{"compound": "Rh5IrS8", "space_group": "F-43m", "method": "ML-DFT (r2SCAN)", "reflectance at the dip [%]": 42}
{"compound": "AgErPt₃Ta₆", "space_group": "No. 108", "method": "ML-DFT (r2SCAN)", "maximum plasma frequency [eV]": 4.2}
{"compound": "Ag₄La", "space_group": "No. 139", "method": "ML-DFT (r2SCAN)", "cohesive energy Ec [eV atom⁻¹]": 3.3}
{"compound": "Co₆FeIn₅", "space_group": "No. 65", "method": "ML-DFT (r2SCAN)", "largest local spin moment inside an integration sphere [μB]": 3.2}
{"compound": "CrH₆NaO₁₈Sr₆", "space_group": "No. 148", "method": "ML-DFT (r2SCAN)", "predicted hydrostatic deformation potential of the lowest direct gap (dE/d ln V) [eV]": 0.7}
{"compound": "Cu₄In₅Ru", "space_group": "No. 123", "method": "ML-DFT (r2SCAN)", "logarithmic volume derivative of the magnetic moment": 3.4}
{"compound": "B₁₇Ba₂CNa", "space_group": "No. 33", "method": "ML-DFT (r2SCAN)", "electron polaron coupling constant α": 0.6}
{"compound": "F4̄3m CdTe(100) covered by Fm3̄m LaN(100)", "method": "ML-r2SCAN+rVV10", "shortest interfacial contact distance [Å]": 2.3}
{"compound": "P₄Rh₂Sr", "space_group": "No. 70", "method": "ML-DFT (r2SCAN)", "speed of sound (longitudinal) [km/s]": 5.8}
{"compound": "GaSbTe₄Zn", "space_group": "No. 62", "method": "ML-DFT (r2SCAN)", "cohesive energy Ec [eV atom⁻¹]": 2.6}
{"compound": "F4̄3m ZnTe(110)/R3̄m KLaO₂(101̄4) heterostructure", "method": "ML-r2SCAN+rVV10 with HSE06 band edges", "conduction-band edge of ZnTe above that of KLaO₂ [eV]": -2.1}
{"compound": "AgCaGaH₆", "space_group": "No. 102", "method": "ML-DFT (r2SCAN)", "hole eff. mass (ab plane) [m₀]": 0.8}
{"compound": "AgAuW", "space_group": "No. 129", "method": "ML-DFT (r2SCAN)", "interband ε2 at 1.25 eV": 40}
{"compound": "Ag₅CuNa₂O₈", "space_group": "No. 59", "method": "ML-DFT (r2SCAN)", "lowest Drude plasma frequency [eV]": 0.8}
{"compound": "V₄Y₂Zn₃", "space_group": "No. 140", "method": "ML-DFT (r2SCAN)", "predicted E_gap with SO coupling [eV]": 0.0}
{"compound": "Co₂Si", "space_group": "No. 63", "method": "ML-DFT (r2SCAN)", "cohesive energy Ec [eV atom⁻¹]": 5.0}
{"compound": "Ge₁₂Ni₃RuSc₃Ti₃", "space_group": "No. 1", "method": "ML-DFT (r2SCAN)", "lowest Drude plasma frequency [eV]": 1.8}
{"compound": "CMn₂", "space_group": "No. 60", "method": "ML-DFT (r2SCAN)", "unscreened plasma energy of the conduction electrons [eV]": 3.6}
{"compound": "Co₁₆Si₇Ta₆", "space_group": "No. 225", "method": "ML-DFT (r2SCAN)", "maximum phonon gap width Δω_max [cm⁻¹]": 44}
{"compound": "InLiSeY", "space_group": "No. 25", "method": "ML-DFT (r2SCAN)", "V/N [Å^3/atom]": 23}
{"compound": "AgAuZn", "space_group": "No. 62", "method": "ML-DFT (r2SCAN)", "elastic constant C44 [GPa]": 40}
{"compound": "Bi₇O₂₅P₄SbZn", "space_group": "No. 2", "method": "ML-r2SCAN shifted to the HSE06 gap with spin–orbit coupling", "predicted energy difference ΔE (absorption onset minus band gap) [eV]": 0.09}
{"compound": "AgInSeS", "space_group": "I212121", "method": "ML-DFT (r2SCAN)", "E_CB2 − E_CB1 [eV]": 2.2}
{"compound": "cubic perovskite-structured KTaO₃(110)–Ir(001) interface", "method": "ML-r2SCAN+rVV10", "interface spacing [Å]": 1.6}